Q: What does ML-DFT-r2SCAN give for NiMo2N (P1)?
A: The interband ε2 (3 eV) is 23.5.

Q: What does ML-DFT-r2SCAN give for LaVIr2Al (I-4m2)?
A: The interband ε2 (3 eV) is 16.9.

Q: What does ML-DFT-r2SCAN give for Ba6Al9Ir5Pt10 (I-4)?
A: The interband ε2 (3 eV) is 10.7.

Q: What does ML-DFT-r2SCAN give for Hf6Ga4Cu9B8O3 (P4/mmm)?
A: The interband ε2 (3 eV) is 13.3.

Task: estimate the ML-DFT-r2SCAN result for Ca3Pd4Si4 (I-43m).
Answer: interband ε2 (3 eV) 8.1

Q: What does ML-DFT-r2SCAN give for Ti8CuIr7Pt8Rh8 (Pmmm)?
A: The interband ε2 (3 eV) is 29.5.

Q: What does ML-DFT-r2SCAN give for F2Pd6AuGe (Amm2)?
A: The interband ε2 (3 eV) is 9.5.

Task: estimate the ML-DFT-r2SCAN result for TiIr4Pt3 (I4/mmm).
Answer: interband ε2 (3 eV) 21.4

Task: estimate the ML-DFT-r2SCAN result for SrAu4Ga8Fe (P4mm).
Answer: interband ε2 (3 eV) 14.5

Q: What does ML-DFT-r2SCAN give for ZnIn4 (Im-3m)?
A: The interband ε2 (3 eV) is 3.45.

Task: estimate the ML-DFT-r2SCAN result for Y2TiIr3Si4 (P-4m2).
Answer: interband ε2 (3 eV) 10.8

Task: estimate the ML-r2SCAN+rVV10 result for Y5ZrSb6 (C2/m).
Answer: interband ε2 (3 eV) 12.4